Estimates, from a fitted model

Columns: ML-estimated highest phonon frequency [cm⁻¹]; ML-estimated thermal conductivity λ [W/m·K]; ML-estimated volume per atom [Å³]
VNi₂BiO₆: 860, 2.47, 12.1
GeBrCl: 300, 1.01, 28
Cs₅KInBi₂Cl₁₅: 300, 0.303, 33
CoIrO₄: 750, 13.3, 10.4
I4/mmm La₃Ta₂N₅O₂: 800, 2.78, 14.3
Al₄Ru₃O₁₂: 800, 7.8, 9.6
NbRb(PSe₃)₂: 460, 0.90, 27
P6̄2m MnCrP: 410, 7.4, 12.1